Machine-learning estimates, not calculations

1. R-3m KLaTe2(10-11) on P42/mnm MgF2(101): ML-r2SCAN+rVV10 work of separation 0.4 J/m²
2. film of orthorhombic BaCu2S2(101) on trigonal Pr2O3(01-11): ML-r2SCAN+rVV10 work of separation 1.2 J/m²
3. film of cubic LaZn(110) on orthorhombic ScGe(001): ML-r2SCAN+rVV10 work of separation 1.9 J/m²
4. Fm-3m Rh(111) on P63/mmc Pt2B(0001): ML-r2SCAN+rVV10 work of separation 4.1 J/m²
5. Mg(0001) on top of rock salt-type HfC(110): ML-r2SCAN+rVV10 (remark: this method has passed no lab check, and failed one on pairs that react) work of separation 3 J/m²
6. film of α-Ga(100) on cubic antiperovskite Na3OCl(100): ML-r2SCAN+rVV10 (remark: this method failed a lab check: work of separation) work of separation 1.1 J/m²
7. film of tetragonal PdS(101) on cubic LaAlO3(110): ML-r2SCAN+rVV10 work of separation 1.3 J/m²
8. film of tetragonal Ta2B(211) on rhombohedral AgScO2(11-20): ML-r2SCAN+rVV10 (remark: this method failed a lab check: work of separation) work of separation 2.6 J/m²
9. Cu3Au(111) on top of In2O3(01−12) (corundum type): ML-r2SCAN+rVV10 (remark: this method failed a lab check: a work of adhesion's change between two substrates) work of separation 1.6 J/m²
10. film of tetragonal MoSi2(001) on cubic ZrRh3(100): ML-r2SCAN+rVV10 work of separation 5.4 J/m²
11. film of tetragonal TaP(101) on tetragonal Cu2HgGeS4(103): ML-r2SCAN+rVV10 (remark: this method failed a lab check: work of separation) work of separation 1.9 J/m²
12. film of hexagonal Li3P(10-10) on cubic Li2Se(111): ML-r2SCAN+rVV10 work of separation 0.7 J/m²
13. film of orthorhombic V2C(010) on tetragonal TeO2(101): ML-r2SCAN+rVV10 (remark: this method failed a lab check: work of separation) work of separation 3.6 J/m²
14. film of tetragonal NbPd3(001) on tetragonal HgCdTe2(100) [zincblende (110)]: ML-r2SCAN+rVV10 (remark: this method failed a lab check: work of separation) work of separation 2.1 J/m²
15. film of tetragonal YSi2(001) on hexagonal Ru(10-10): ML-r2SCAN+rVV10 work of separation 4.7 J/m²
16. film of tetragonal TiSb2(112) on CsCl-type HoRh(100): ML-r2SCAN+rVV10 work of separation 3.2 J/m²
17. Ag(001) on top of Y-terminated aluminium diboride-type YB2(11−21): ML-r2SCAN+rVV10 (remark: this method has passed no lab check, and failed one on pairs that react) work of separation 1.9 J/m²
18. R-3c Ga2O3(10-11) on P212121 GeF2(101): ML-r2SCAN+rVV10 work of separation 1.3 J/m²
19. film of hexagonal NbSi2(0001) on bct In(101): ML-r2SCAN+rVV10 work of separation 1.8 J/m²
20. film of rhombohedral NaInS2(10-14) on cubic VFeSb(110): ML-r2SCAN+rVV10 work of separation 1.3 J/m²
21. I41md NbAs(001) on R-3m PtTe(0001): ML-r2SCAN+rVV10 work of separation 2.5 J/m²
22. film of tetragonal Ba2Nb5O9(001) on tetragonal Ba2ZrO4(001): ML-r2SCAN+rVV10 (remark: this method failed a lab check: work of separation) work of separation 2.5 J/m²
23. film of hexagonal TaSi2(10-10) on cubic Ba2MgWO6(110): ML-r2SCAN+rVV10 (remark: this method failed a lab check: work of separation) work of separation 1.9 J/m²
24. film of orthorhombic PtSi(011) on rhombohedral PdCoO2(01-15): ML-r2SCAN+rVV10 work of separation 3 J/m²